Output of a DFT surrogate:

At the ML model of a dielectric-dependent hybrid with spin–orbit coupling level, the interface of Ba₀.₅Pb₀.₅Ti₀.₇₅Ge₀.₂₅O₃ with CaSnO₃ grown on SrTiO₃(001) (remark: this method failed a lab check) shows a valence-band edge of the first layer above that of the second layer of 1.71 eV.
According to an ML model of a dielectric-dependent hybrid with spin–orbit coupling, the interface of Sr₀.₅Ba₀.₅HfO₃ with SrSnO₃ grown on Ba₀.₅Sr₀.₅Zr₀.₇₅Hf₀.₂₅O₃(001) (remark: this method failed a lab check) has a valence-band edge of the first layer above that of the second layer of 0.11 eV.
According to an ML model of a dielectric-dependent hybrid with spin–orbit coupling, La0.5Y0.5Al0.5Ga0.5O3/Sr0.5Ca0.5TiO3 on SrTiO3(001) (remark: this method failed a lab check) has a valence-band edge of the first layer above that of the second layer of -0.37 eV.
According to an ML model of a dielectric-dependent hybrid with spin–orbit coupling, the interface of BaSn₀.₂₅Zr₀.₇₅O₃ with PbSn₀.₇₅Hf₀.₂₅O₃ grown on BaTiO₃(001) (remark: this method failed a lab check) has a valence-band edge of the first layer above that of the second layer of -0.95 eV.
According to an ML model of a dielectric-dependent hybrid with spin–orbit coupling, the interface of Ca₀.₅Pb₀.₅Zr₀.₂₅Ti₀.₇₅O₃ with SrHfO₃ grown on KTa₀.₅Nb₀.₅O₃(001) (remark: this method failed a lab check) has a valence-band edge of the first layer above that of the second layer of 1.68 eV.
According to an ML model of a dielectric-dependent hybrid with spin–orbit coupling, the interface of β-AlGa₀.₇₅In₀.₂₅O₃ with β-AlGaO₃ grown on β-Al₀.₅In₀.₅GaO₃(2̄01) (remark: this method failed a lab check) has a valence-band edge of the first layer above that of the second layer of 0.07 eV.
At the ML model of a dielectric-dependent hybrid with spin–orbit coupling level, the interface of BaGe₀.₂₅Hf₀.₇₅O₃ with Pb₀.₅Sr₀.₅TiO₃ grown on BaHf₀.₇₅Ti₀.₂₅O₃(001) (remark: this method failed a lab check) shows a valence-band edge of the first layer above that of the second layer of -1.16 eV.
According to an ML model of a dielectric-dependent hybrid with spin–orbit coupling, the interface of NaSbO₃ with AgNb₀.₇₅Ta₀.₂₅O₃ grown on SrHf₀.₂₅Ti₀.₇₅O₃(001) (remark: this method failed a lab check) has a valence-band edge of the first layer above that of the second layer of -1.41 eV.
At the ML model of a dielectric-dependent hybrid with spin–orbit coupling level, AgSbO3/KTa0.5Nb0.5O3 on SrHfO3(001) (remark: this method failed a lab check) shows a valence-band edge of the first layer above that of the second layer of 0.49 eV.
According to an ML model of a dielectric-dependent hybrid with spin–orbit coupling, the interface of Ba₀.₅Sr₀.₅Ti₀.₅Ge₀.₅O₃ with Bi₀.₅La₀.₅ScO₃ grown on Sr₀.₅Pb₀.₅Sn₀.₇₅Ti₀.₂₅O₃(001) (remark: this method failed a lab check) has a valence-band edge of the first layer above that of the second layer of -0.71 eV.
At the ML model of a dielectric-dependent hybrid with spin–orbit coupling level, β-Al0.25In0.25Ga1.5O3/β-Al1.5In0.5O3 on β-Al0.75In0.25GaO3(010) (remark: this method failed a lab check) shows a valence-band edge of the first layer above that of the second layer of 0.26 eV.
At the ML model of a dielectric-dependent hybrid with spin–orbit coupling level, the interface of β-AlGaO₃ with β-AlGa₀.₅In₀.₅O₃ grown on β-Al₁.₂₅Ga₀.₇₅O₃(2̄01) (remark: this method failed a lab check) shows a valence-band edge of the first layer above that of the second layer of -0.53 eV.